Within ML-r²SCAN, the rhombohedral Ba4Mg8In6Se15(0001) surface in R-3m, #166 is found to have an ionization potential of 4.64 eV.
amorphous SnO2-Ga2O3-WO3 (molar ratio 74.6:13:12.4) was studied in ML-r²SCAN+rVV10 (remark: a learned potential made the glass), where its formation energy equals -1.84 eV/atom.
Within ML-r²SCAN with HSE06's shift, amorphous Ta71Hf21Ni8 oxide (remark: a learned potential made the glass; this method failed a lab check) is found to have a predicted Tauc gap of 4.67 eV.
Within ML-r²SCAN with HSE06 band edges, an arsenic dopant on a sulfur site in triclinic AgZn3InS5 in P1, #1 (growth conditions giving the lowest defect formation energy) (remark: further charges may be stable) is found to have a formation energy with Fermi level in mid gap of 1.16 eV.
BeH2 in Pnma was studied in ML-r²SCAN, where its energy of formation equals -0.06 eV per atom.
A neutral oxygen vacancy defect in monoclinic Al2Si2O7 in C2/m, #12 (O-rich limit) was studied in ML-r²SCAN, where its defect formation energy equals 5.67 eV.
Within ML-r²SCAN, a neutral cobalt vacancy defect in tetragonal CaCo2Ge2 in I4/mmm, #139 (Co-rich limit) is found to have a defect formation energy of 0.84 eV.
Within ML-r²SCAN+U, rhombohedral SrBi3Fe3TiO12 in R3, #146 (remark: without LO-TO splitting) is found to have a top optical phonon of 744 cm⁻¹.
Within an ML model of a dielectric-dependent hybrid+SOC, SrHfxSn1−xO3 (x = 0.5)/LaYO3 grown on KTaO3(001) (remark: this method failed a lab check) is found to have an electron barrier from the first layer into the second of 0.69 eV.
Within ML-r²SCAN, orthorhombic Yb2Au3In5 in Cmc2_1, #36 is found to have an energy of formation of -0.59 eV per atom.
amorphous SrO-Y2O3 (molar ratio 76.5:23.5) was studied in ML-r²SCAN (remark: a learned potential made the glass), where its static dielectric constant equals 15.0.
Within ML-r²SCAN, the rhombohedral Mg2Rh3In(01-12) surface in R-3m, #166 is found to have a surface energy of 1.41 J/m².